# Machine-learning estimates

tetragonal MoFeTa2 in P4/mmm was studied in ML-r²SCAN, where its transverse sound velocity equals 2.46 km/s. monoclinic PtTa5 in C2/m was studied in ML-r²SCAN, where its transverse sound velocity equals 2.18 km/s. monoclinic RhNi3In2Al2 in C2/m was studied in ML-r²SCAN, where its transverse sound velocity equals 2.71 km/s. Within ML-r²SCAN, KPtIr2O6 in Cmmm is found to have a transverse sound velocity of 2.71 km/s. Cs2K3Na3Te4 in P-3 was studied in ML-r²SCAN, where its transverse sound velocity equals 1.61 km/s. Within ML-r²SCAN, Hf2TaGe6 in C222 is found to have a transverse sound velocity of 3.16 km/s. Os3Rh4Ga in P4/mmm was studied in ML-r²SCAN, where its transverse sound velocity equals 3.23 km/s. Within ML-r²SCAN, Mn4GeCN2 in P-6m2 is found to have a transverse sound velocity of 3.51 km/s. Within ML-r²SCAN, monoclinic NaGeTaO5 in C2 is found to have a transverse sound velocity of 2.98 km/s. Within ML-r²SCAN+rVV10, monoclinic CuSe2F in Cm is found to have a transverse sound velocity of 1.70 km/s. Within ML-r²SCAN+rVV10, triclinic C8Cl18N2O4 in P-1 is found to have a transverse sound velocity of 1.56 km/s. Within ML-r²SCAN, tetragonal Zn4Sr4N in I4/mmm is found to have a transverse sound velocity of 2.11 km/s.